Estimated by a model fitted to DFT

We ran ML-r²SCAN+rVV10 on SrHg(100) (Pm-3m) on dinickel boride (101) (I4/mcm) and found that its work of separation is 2.7 J m-2.

We ran ML-r²SCAN+rVV10 on P63/mmc Tm(10-10) on Pm-3m RuAl(100) and found that its work of separation is 4.9 J m-2.

When aluminum(111) (Fm-3m) on MgMoN<sub>2</sub>(0001) (P6<sub>3</sub>/mmc) is calculated with ML-r²SCAN+rVV10 (remark: this method failed a lab check: work of separation), the work of separation is 1.6 J m-2.

When lanthanum dihydride (110) (Fm-3m) on tungsten(110) (Im-3m) is calculated with ML-r²SCAN+rVV10, the work of separation is 1.9 J m-2.